Machine-learning estimates, not calculations

{"compound": "Sr3SnO(110) [Pm-3m]/Ir3Ge7(110) [Im-3m] stack", "method": "ML-predicted r²SCAN+rVV10", "ideal work of separation (W_sep) [J/m2]": 1.68}
{"compound": "Pnma Pt3Ge2(101) on Pm-3m ZrRu(100)", "method": "ML-predicted r²SCAN+rVV10", "ideal work of separation (W_sep) [J/m2]": 4.2}
{"compound": "HfB2(0001) [P6/mmm]/LaRh(010) [Cmcm] stack", "method": "ML-predicted r²SCAN+rVV10", "ideal work of separation (W_sep) [J/m2]": 3.1}
{"compound": "I4/mcm Zr2Ni(110) on R-3c ScBO3(10-11)", "method": "ML-predicted r²SCAN+rVV10", "remark": "this method failed a lab check: work of separation", "ideal work of separation (W_sep) [J/m2]": 1.19}
{"compound": "TmAu(110) [Pm-3m]/CuAl2(110) [I4/mcm] stack", "method": "ML-predicted r²SCAN+rVV10", "ideal work of separation (W_sep) [J/m2]": 2.37}
{"compound": "Be(10-11) [P63/mmc]/YNbO4(010) [C2/c] stack", "method": "ML-predicted r²SCAN+rVV10", "remark": "this method failed a lab check: work of separation", "ideal work of separation (W_sep) [J/m2]": 1.04}
{"compound": "NbN(100) [Fm-3m]/Pt2Ge(10-10) [P-62m] stack", "method": "ML-predicted r²SCAN+rVV10", "ideal work of separation (W_sep) [J/m2]": 2.36}
{"compound": "Ba(110) on Mo2N(100) (anti-anatase structure)", "method": "ML-predicted r²SCAN+rVV10", "remark": "this method has passed no lab check, and failed one on pairs that react", "separation work [J/m2]": 1.69}